# Approximate values from a learned model (not first-principles results)

When melt-quenched amorphous Si–La–Al–O–N (29.2 at.% Si, 5.8 at.% La, 1.5 at.% Al, 51.4 at.% O and 12.1 at.% N) is calculated with ML-r2SCAN (remark: a learned potential made the glass), the energy of formation per atom is -2.6 eV/atom. We ran ML-r2SCAN on melt-quenched amorphous Sc32.1Si4.3La2.7O60.9 (remark: a learned potential made the glass) and found that its energy of formation per atom is -3.5 eV/atom. We ran ML-r²SCAN+D3 on amorphous Ge43Si21Se36 (remark: a learned potential made the glass) and found that its energy of formation per atom is -0.1 eV/atom. We ran ML-r²SCAN+D3 on melt-quenched amorphous GeSiSe (atomic ratio Ge:Si:Se = 8:5:87) (remark: a learned potential made the glass) and found that its energy of formation per atom is -0.1 eV/atom. We ran ML-r2SCAN on amorphous Al43Y30Si14La13 oxide (remark: a learned potential made the glass) and found that its energy of formation per atom is -3.4 eV/atom. We ran ML-r2SCAN on melt-quenched amorphous Si27.8Sr8.3O63.9 (remark: a learned potential made the glass) and found that its energy of formation per atom is -3.0 eV/atom. We ran ML-r2SCAN on melt-quenched amorphous Si–Mg–O–N (30.9 at.% Si, 7.2 at.% Mg, 47.6 at.% O and 14.2 at.% N) (remark: a learned potential made the glass) and found that its energy of formation per atom is -2.4 eV/atom. When melt-quenched amorphous Sc18.9Si16.6Mg1.5O63 is calculated with ML-r2SCAN (remark: a learned potential made the glass), the energy of formation per atom is -3.3 eV/atom. We ran ML-r2SCAN on melt-quenched amorphous Si–Al–O–N (27.4 at.% Si, 8.7 at.% Al, 56.3 at.% O and 7.7 at.% N) (remark: a learned potential made the glass) and found that its energy of formation per atom is -2.7 eV/atom. When melt-quenched amorphous AsSbSe (atomic ratio As:Sb:Se = 39:46:15) is calculated with ML-r²SCAN+D3 (remark: a learned potential made the glass), the energy of formation per atom is 0.0 eV/atom. We ran ML-r²SCAN+D3 on amorphous As47Ge18Se21Te14 (remark: a learned potential made the glass) and found that its energy of formation per atom is 0.0 eV/atom. We ran ML-r2SCAN on melt-quenched amorphous Mg–Si–Ti–O–N (24.7 at.% Mg, 18.4 at.% Si, 1.8 at.% Ti, 35.3 at.% O and 19.8 at.% N) (remark: a learned potential made the glass) and found that its energy of formation per atom is -2.2 eV/atom. We ran ML-r²SCAN+D3 on melt-quenched amorphous AsSbSeS (atomic ratio As:Sb:Se:S = 6:38:52:4) (remark: a learned potential made the glass) and found that its energy of formation per atom is -0.2 eV/atom. We ran ML-r2SCAN on melt-quenched amorphous Si22.4Al11.7Y1.4O64.5 (remark: a learned potential made the glass) and found that its energy of formation per atom is -3.0 eV/atom. We ran ML-r2SCAN on melt-quenched amorphous Ta–Te–O–N (19.3 at.% Ta, 12.9 at.% Te, 55.6 at.% O and 12.2 at.% N) (remark: a learned potential made the glass) and found that its energy of formation per atom is -2.1 eV/atom. When melt-quenched amorphous Si19.2Al13Sc4O63.8 is calculated with ML-r2SCAN (remark: a learned potential made the glass), the energy of formation per atom is -3.1 eV/atom.